Estimated by a model fitted to DFT

crystal, symmetry, case, method, result
monoclinic ZrO2, -, nearest-neighbor pair of In replacing a Zr atom and As in place of one O atom, ML-estimated HSE06, binding energy (positive if they attract) (Fermi level at the host's own trapped hole's level) 1.3 eV
BeO, P63mc, "substitutional C on the O sublattice diffusing with a O vacancy in the -2 charge state, wurtzite", surrogate r2SCAN, diffusion barrier 5.18 eV